compound  symmetry  case  functional  energy of formation [eV]
BiHgO2Cl  C2/m  neutral O vacancy, O-rich  ML-r2SCAN meta-GGA  2.20